Output of a DFT surrogate for real and hypothetical materials (not simulated directly)

We ran ML-r²SCAN on MgAu5Sb4 in I4/mmm and found that its mean acoustic wave velocity is 1.4 km s⁻¹.
We ran ML-r²SCAN on Ag9Ru2O8I in C2/m and found that its mean acoustic wave velocity is 1.6 km s⁻¹.
We ran ML-r²SCAN on RuGa6Cd4La4 in I4/mmm and found that its mean acoustic wave velocity is 2.4 km s⁻¹.
When Lu2Rb3Cl9 in R-3c is calculated with ML-r2SCAN+rVV10, the mean acoustic wave velocity is 1.7 km s⁻¹.
When Zn4RuSc5 in P4/mmm is calculated with ML-r²SCAN, the mean acoustic wave velocity is 3.5 km s⁻¹.
We ran ML-r²SCAN on CuCdZrO6 in P42nm and found that its mean acoustic wave velocity is 3.1 km s⁻¹.
We ran ML-r²SCAN on Rh2MgTe2Se2 in C2/m and found that its mean acoustic wave velocity is 2.4 km s⁻¹.
We ran ML-r²SCAN on Mn17Ti4Hf3 in P4/mmm and found that its mean acoustic wave velocity is 3.4 km s⁻¹.
When Ti6Bi2N in P-3m1 is calculated with ML-r²SCAN, the mean acoustic wave velocity is 2.4 km s⁻¹.
When Sr2GaN2F in Pnma is calculated with ML-r²SCAN, the mean acoustic wave velocity is 3.4 km s⁻¹.
We ran ML-r²SCAN on In4Pd2Ho5 in Pbam and found that its mean acoustic wave velocity is 2.3 km s⁻¹.
We ran ML-r²SCAN on Sr2Ir4Ga3Mg in P-4m2 and found that its mean acoustic wave velocity is 2.3 km s⁻¹.
When CoRaF6 in P21/c is calculated with ML-r2SCAN+U+rVV10, the mean acoustic wave velocity is 2.0 km s⁻¹.
When Al2La6O in Fm-3m is calculated with ML-r²SCAN, the mean acoustic wave velocity is 2.3 km s⁻¹.
When TiO2(SeO3) in P2 is calculated with ML-r2SCAN+rVV10, the mean acoustic wave velocity is 3.3 km s⁻¹.
When InAu2Sr2 in P4/mbm is calculated with ML-r²SCAN, the mean acoustic wave velocity is 1.7 km s⁻¹.
When Sc8Sb in C2/m is calculated with ML-r²SCAN, the mean acoustic wave velocity is 3.4 km s⁻¹.
When Nb3AgCa3Se2 in P-62m is calculated with ML-r²SCAN, the mean acoustic wave velocity is 3.0 km s⁻¹.
When Sr2FeH2 in I4/mmm is calculated with ML-r²SCAN, the mean acoustic wave velocity is 2.7 km s⁻¹.
We ran ML-r²SCAN on SnRh3Mg4 in I4/mmm and found that its mean acoustic wave velocity is 2.9 km s⁻¹.
We ran ML-r²SCAN on Cd5Mg3P2O5 in P1 and found that its mean acoustic wave velocity is 2.7 km s⁻¹.
When AuLa2 in I4/mmm is calculated with ML-r²SCAN, the mean acoustic wave velocity is 1.7 km s⁻¹.
We ran ML-r²SCAN on BaRu2P2 in I4/mmm and found that its mean acoustic wave velocity is 3.1 km s⁻¹.
When Al6Hf4Ge2AsC2 in P-6m2 is calculated with ML-r²SCAN, the mean acoustic wave velocity is 3.4 km s⁻¹.